A fitted model's guesses for possibly hypothetical materials.

With ML-DFT-r2SCAN, we obtain for Sr in Ni at 700 K a grain boundary segregation free energy of -2.18 eV. With ML-DFT-r2SCAN, we obtain for a solid solution of sodium in aluminum at a temperature of 750 K a grain boundary segregation free energy of -0.77 eV. Calculations on Hf in Cu at 800 K with ML-DFT-r2SCAN yield a grain boundary segregation free energy of -0.83 eV. Calculations on Ga in Co at 650 K with ML-DFT-r2SCAN yield a grain boundary segregation free energy of -0.20 eV. Calculations on Ca in Mo at 850 K with ML-DFT-r2SCAN yield a grain boundary segregation free energy of -1.44 eV. Calculations on a solid solution of nitrogen in aluminum at a temperature of 400 K with ML-DFT-r2SCAN yield a grain boundary segregation free energy of -0.41 eV. With ML-DFT-r2SCAN, we obtain for Zr in Ir at 400 K a grain boundary segregation free energy of -0.81 eV. Calculations on a solid solution of calcium in copper at a temperature of 850 K with ML-DFT-r2SCAN yield a grain boundary segregation free energy of -1.33 eV. Calculations on a solid solution of rhenium in copper at a temperature of 900 K with ML-DFT-r2SCAN yield a grain boundary segregation free energy of -0.26 eV. Calculations on a solid solution of manganese in aluminum at a temperature of 400 K with ML-DFT-r2SCAN yield a grain boundary segregation free energy of -0.10 eV. With ML-DFT-r2SCAN, we obtain for a solid solution of palladium in molybdenum at a temperature of 400 K a grain boundary segregation free energy of -1.21 eV. Calculations on a solid solution of zirconium in gold at a temperature of 600 K with ML-DFT-r2SCAN yield a grain boundary segregation free energy of -0.20 eV. Calculations on Be in W at 700 K with ML-DFT-r2SCAN yield a grain boundary segregation free energy of -1.85 eV. Calculations on a solid solution of aluminum in molybdenum at a temperature of 700 K with ML-DFT-r2SCAN yield a grain boundary segregation free energy of -0.23 eV. Calculations on a solid solution of iron in ruthenium at a temperature of 900 K with ML-DFT-r2SCAN yield a grain boundary segregation free energy of -0.29 eV. With ML-DFT-r2SCAN, we obtain for C in hcp Co at 750 K a grain boundary segregation free energy of -0.55 eV. With ML-DFT-r2SCAN, we obtain for a solid solution of iron in iridium at a temperature of 600 K a grain boundary segregation free energy of -0.16 eV. Calculations on a solid solution of tin in tungsten at a temperature of 600 K with ML-DFT-r2SCAN yield a grain boundary segregation free energy of -1.55 eV. With ML-DFT-r2SCAN, we obtain for a solid solution of carbon in nickel at a temperature of 600 K a grain boundary segregation free energy of -0.81 eV. With ML-DFT-r2SCAN, we obtain for Au in Ta at 850 K a grain boundary segregation free energy of -0.52 eV. With ML-DFT-r2SCAN, we obtain for a solid solution of zinc in aluminum at a temperature of 900 K a grain boundary segregation free energy of -0.16 eV. With ML-DFT-r2SCAN, we obtain for Sb in W at 550 K a grain boundary segregation free energy of -1.84 eV. With ML-DFT-r2SCAN, we obtain for a solid solution of sodium in palladium at a temperature of 900 K a grain boundary segregation free energy of -0.20 eV. With ML-DFT-r2SCAN, we obtain for a solid solution of gold in nickel at a temperature of 750 K a grain boundary segregation free energy of -0.60 eV.